Calculated results with some random noise added

Formula  Space group  Case  Functional  Remark  Rate-limiting migration barrier (in all three dimensions) [eV]
MgO  Fm-3m  lithium hopping via vacancies, rock-salt, on Mg's site, paired with a vacancy of Mg, charge -3  approximate r2SCAN  The guest and the vacancy have formal charges of one sign, so they may repel, and be kept together only by the definition  1.59